Machine-learning estimates, not calculations

With ML-predicted r2SCAN+rVV10, we obtain for F-43m ZnS(100) on Pnma BaCO3(101) a work of separation per unit area of 0.8 J/m2.
Calculations on Cr2AlC(0001) with a Mo2N(101) overlayer with ML-predicted r2SCAN+rVV10 yield a work of separation per unit area of 5.3 J/m2.
With ML-predicted r2SCAN+rVV10, we obtain for CuTe(001) with a CrSb(0001) overlayer a work of separation per unit area of 1.4 J/m2.
Calculations on Cu3Au(100) with a ZrS(001) overlayer with ML-predicted r2SCAN+rVV10 yield a work of separation per unit area of 1.6 J/m2.